Learned estimates of DFT results (not first-principles results):

compound	space group	system	functional	surface energy [J/m²]
YSiP(1 3 0)	Cmcm, #63	-	ML-DFT-r2SCAN	0.91
Ba$_2$AgAs(1 0 0)	Fm-3m, #225	-	ML-r²SCAN+rVV10	0.64
Ni$_8$Al$_2$P(0 0 1)	Immm, #71	-	ML-DFT-PBEsol	2.16
Ag2As3S3	P-1	(110) surface	ML-DFT-r2SCAN	0.25